These notes report only estimates from a machine-learned model of what the named methods would give, not calculations or measurements. Some random noise has been added.

For a system consisting of a single N atom replacing Ge at the interface of ZrVSi (relaxed from COD 9008332) on Ge(110) (remark: an idealized interface), the estimated r2SCAN meta-GGA interfacial segregation energy (energy at the preferred interface site, taking the semiconductor interior as zero) is -4.53 eV.
We consider Ir on Si(001) with the Cu interstitial at the interface (remark: an idealized interface), for which the estimated r2SCAN meta-GGA interface segregation energy (referenced to the dopant inside the semiconductor, negative if the best interface site attracts it) is -1.7 eV.
With exchange and correlation described by estimated r2SCAN meta-GGA, the interfacial dopant segregation energy for the Li interstitial at the interface of Si(110) with an overlayer of IrO2 (remark: an idealized interface) is -0.81 eV.
Here the segregation energy per dopant atom for Al on a host lattice site in the interfacial region of NbNi3/Si(111) (remark: an idealized interface) is given by estimated r2SCAN meta-GGA as -1.19 eV.
If you need the segregation energy (final minus initial energy as the dopant leaves the semiconductor interior for the best interface site) for an interface between ScSi (CrB type) and Ge(001) containing an extra Zr atom between lattice sites (remark: an idealized interface), estimated r2SCAN meta-GGA gives -2.6 eV.
Within estimated r2SCAN meta-GGA, the segregation energy (best interface site versus semiconductor bulk, negative values favour pile-up) for a single Hf interstitial at the TiAl/Si(110) interface (remark: an idealized interface) comes to -5.1 eV.
The table lists the estimated r2SCAN meta-GGA segregation energy (energy change on moving the dopant from inside the semiconductor to its most stable interface site) for the Zn_i defect where ScCu2Ga meets Ge(001) (remark: an idealized interface) as -2.3 eV.
For substitutional Se on the Ge site at the interface of Ge(111) with an overlayer of Al (remark: an idealized interface), the solute segregation energy (energy with the dopant at its preferred interface site less that with it in the semiconductor) at the estimated r2SCAN meta-GGA level of theory is about -2.8 eV.
Method: estimated r2SCAN meta-GGA; property: interface segregation energy (lowest-energy interface site minus semiconductor bulk site); structure: N substituting for Si at the MoNi4/Si(111) interface (remark: an idealized interface); value: -2.2 eV.
